# Values estimated by a neural network for possibly hypothetical materials (not calculations)

Q: What does ML-r2SCAN+rVV10 give for Sr3Ga2S6 (space group R-3c)?
A: The estimated bandgap is 3.0 eV.

Q: What does ML-r²SCAN give for a dilute Ag solute in Ru (space group P63/mmc)?
A: The dissolution energy from the elemental solute is 2.0 eV.

Task: estimate the ML-r2SCAN with hybrid band edges result for a GaN channel with an amorphous Ho0.9Ta0.1O1.6 dielectric (remark: a learned potential made the glass; this method failed a lab check; 4f levels left out).
Answer: conduction-band offset (Ho0.9Ta0.1O1.6 minus GaN) 1.5 eV

Q: What does ML-r²SCAN give for largely disordered Al3Cu on amorphous Al2O3 with 4.5 O/nm² between them (remark: a learned potential made the glass)?
A: The unrelaxed interfacial separation energy per unit area is 2.6 J/m2.

Q: What does an ML model of a dielectric-dependent hybrid + SOC give for BaSn0.25Ti0.75O3/KTa0.25Nb0.75O3 on Sr0.5Pb0.5Hf0.5Sn0.5O3(001) (remark: this method failed a lab check)?
A: The valence-band offset (BaSn0.25Ti0.75O3 minus KTa0.25Nb0.75O3) is -0.1 eV.

Task: estimate the ML-r2SCAN+rVV10 result for BiO(ClO3) (space group Aem2).
Answer: estimated bandgap 3.1 eV

Task: estimate the ML-r2SCAN+rVV10 result for non-crystalline zinc germanium indium tin oxide (Zn0.52Ge0.26In0.13Sn0.09O1.415) (remark: a learned potential made the glass).
Answer: dens. 5.6 g/cc

Q: What does ML-r2SCAN+U give for the MnSrIr2O6 (11-1) surface (space group C2/c)?
A: The surface formation energy is 1.1 J/m2.

Task: estimate the ML-r²SCAN result for BaBi2TeCO9 (space group P-1).
Answer: electron effective mass m* 1.1 m_0

Q: What does ML-r²SCAN give for Y3OCu8 (space group R3m)?
A: The unscreened plasma frequency is 3.3 eV.

Task: estimate the ML-r2SCAN+D3 result for amorphous Sb31Mg21S42Se6 (remark: a learned potential made the glass).
Answer: estimated E_g excluding tail states 1.8 eV

Q: What does ML-r²SCAN give for Ra3Se2O9 (space group P63/mmc)?
A: The E_form is -1.8 eV atom⁻¹.

Q: What does ML-r2SCAN+U give for CuRhF4 (space group P-1)?
A: The E_form is -1.6 eV atom⁻¹.

Q: What does ML-r2SCAN+rVV10 with HSE06 band edges give for the Fm-3m Yb(111)/R-3m Ca2AsI(10-11) interface (remark: this method failed a lab check)?
A: The E_c − E_F at the interface is 0.3 eV.

Task: estimate the ML-r2SCANh result for Sr2NH (space group R-3m).
Answer: high-frequency relative permittivity 4.7

Task: estimate the ML model of a learned potential result for non-crystalline aluminum lanthanum silicon oxide (Al0.58La0.23Si0.19O1.595).
Answer: dens. 3.7 g/cc